Estimated by a model fitted to DFT

ML-r2SCAN+rVV10 predicts that Ir (001) deposited on NbN (001) (rock salt type) (remark: this method has passed no lab check, and failed one on pairs that react) has an ideal work of separation of 4.18 J m-2.
ML-r2SCAN+rVV10 gives the PrHg (110)/K (110) interface an ideal work of separation of 0.68 J m-2.
ML-r2SCAN+rVV10 gives the FeAl<sub>6</sub> (100)/SrMg<sub>2</sub>As<sub>2</sub> (10-11) interface (remark: this method failed a lab check: work of separation) an ideal work of separation of 0.87 J m-2.
ML-r2SCAN+rVV10 predicts that Fm-3m DyH2(110) on P42/mnm GeO2(100) (remark: this method failed a lab check: work of separation) has an ideal work of separation of 2.02 J m-2.
ML-r2SCAN+rVV10 predicts that the Nb<sub>2</sub>GaC (0001)/cubic ZnS (110) interface (remark: this method failed a lab check: work of separation) has an ideal work of separation of 2.84 J m-2.
ML-r2SCAN+rVV10 predicts that the ScSi (001)/GaP (100) interface (remark: this method failed a lab check: work of separation) has an ideal work of separation of 2.09 J m-2.
ML-r2SCAN+rVV10 gives the MoGe<sub>2</sub> (001)/Li<sub>2</sub>ZrF<sub>6</sub> (10-11) interface (remark: this method failed a lab check: work of separation) an ideal work of separation of 0.3 J m-2.
ML-r2SCAN+rVV10 gives the Fe<sub>3</sub>Si (110)/Y<sub>2</sub>C<sub>3</sub> (110) interface an ideal work of separation of 2.3 J m-2.
ML-r2SCAN+rVV10 gives the Sr<sub>2</sub>Ru<sub>3</sub>O<sub>10</sub> (10-1)/SiS<sub>2</sub> (010) interface (remark: this method failed a lab check: work of separation) an ideal work of separation of 0.47 J m-2.
ML-r2SCAN+rVV10 gives Im-3m Ta(110) on P6/mmm TaB2(10-11) an ideal work of separation of 4.49 J m-2.
ML-r2SCAN+rVV10 predicts that C2/c Pd5B2(100) on Fd-3m PrPt2(110) has an ideal work of separation of 3.12 J m-2.
ML-r2SCAN+rVV10 predicts that F-43m TiCoSb(110) on Fm-3m Na2Se(110) has an ideal work of separation of 0.93 J m-2.
ML-r2SCAN+rVV10 gives the SnO<sub>2</sub> (101)/KInTe<sub>2</sub> (211) interface an ideal work of separation of 0.93 J m-2.
ML-r2SCAN+rVV10 predicts that Pm-3n Mo3Ge(110) on Pm-3m Ti3AlC(100) has an ideal work of separation of 4.24 J m-2.
ML-r2SCAN+rVV10 predicts that the CoSi<sub>2</sub> (110)/Re (10-10) interface has an ideal work of separation of 4.85 J m-2.
ML-r2SCAN+rVV10 predicts that TiN (001) deposited on Ta<sub>2</sub>Si (101) (CuAl2 type) (remark: this method has passed no lab check, and failed one on pairs that react) has an ideal work of separation of 3.01 J m-2.
ML-r2SCAN+rVV10 predicts that the RhF<sub>3</sub> (01-12)/Sr<sub>2</sub>Si (100) interface has an ideal work of separation of 3.96 J m-2.
ML-r2SCAN+rVV10 predicts that the YPd<sub>3</sub> (111)/Pt<sub>3</sub>Ge (101) interface has an ideal work of separation of 3.48 J m-2.
ML-r2SCAN+rVV10 gives I4/mmm In(110) on F-43m SiGe(110) (remark: this method failed a lab check: work of separation) an ideal work of separation of 1.53 J m-2.
ML-r2SCAN+rVV10 gives the Na (111)/Ta<sub>2</sub>AlC (0001) interface an ideal work of separation of 1.46 J m-2.
ML-r2SCAN+rVV10 predicts that the NbB<sub>2</sub> (0001)/YAlO<sub>3</sub> (110) interface (remark: this method failed a lab check: work of separation) has an ideal work of separation of 2.17 J m-2.
ML-r2SCAN+rVV10 predicts that the ThIr<sub>5</sub> (10-10)/TlInSe<sub>2</sub> (211) interface (remark: this method failed a lab check: work of separation) has an ideal work of separation of 2.21 J m-2.
ML-r2SCAN+rVV10 predicts that the Ta<sub>2</sub>C (0001)/NbPd<sub>3</sub> (001) interface has an ideal work of separation of 5.5 J m-2.
ML-r2SCAN+rVV10 gives the Ta<sub>4</sub>AlC<sub>3</sub> (0001)/GeS (100) interface (remark: this method failed a lab check: work of separation) an ideal work of separation of 2.89 J m-2.